Surrogate-model predictions

ML-predicted r2SCAN+rVV10 predicts that Pt(001) on Ti-ended Ti5Si3(10−11) (Mn5Si3 structure) (remark: this method has passed no lab check, and failed one on pairs that react) has a work of separation of 5.7 J/m².
ML-predicted r2SCAN+rVV10 gives orthorhombic P(010) deposited on cubic MgAl2O4(110) a work of separation of 0.4 J/m².
ML-predicted r2SCAN+rVV10 predicts that C2/m Nb2Se(001) on R-3m CdCl2(0001) (remark: this method failed a lab check: work of separation) has a work of separation of 0.4 J/m².
ML-predicted r2SCAN+rVV10 gives cubic TiTc(110) deposited on cubic YPt2(110) a work of separation of 4 J/m².
ML-predicted r2SCAN+rVV10 predicts that tetragonal NdOBr(001) deposited on orthorhombic InS(100) has a work of separation of 0.2 J/m².
ML-predicted r2SCAN+rVV10 predicts that Pm-3m YZn(111) on P42/nmc HgI2(001) (remark: this method failed a lab check: work of separation) has a work of separation of 2.1 J/m².
ML-predicted r2SCAN+rVV10 gives cubic ScNi2(110) deposited on cubic Cr(110) a work of separation of 4.3 J/m².
ML-predicted r2SCAN+rVV10 gives P4/mmm NbIr(101) on Pna21 BeSiN2(100) (remark: this method failed a lab check: work of separation) a work of separation of 4 J/m².
ML-predicted r2SCAN+rVV10 predicts that Ni(111) on CaSnO3(001) (orthorhombic perovskite structure) (remark: this method failed a lab check: a work of adhesion's change between two substrates) has a work of separation of 2.1 J/m².
ML-predicted r2SCAN+rVV10 gives hexagonal BaAg5(10-10) deposited on cubic Nb3Sn(110) a work of separation of 2.9 J/m².
ML-predicted r2SCAN+rVV10 predicts that hexagonal V2GaC(10-10) deposited on hexagonal Ti5Si3(10-10) has a work of separation of 3.2 J/m².
ML-predicted r2SCAN+rVV10 predicts that P42/mnm IrO2(100) on Pm-3m AuZn(100) has a work of separation of 3 J/m².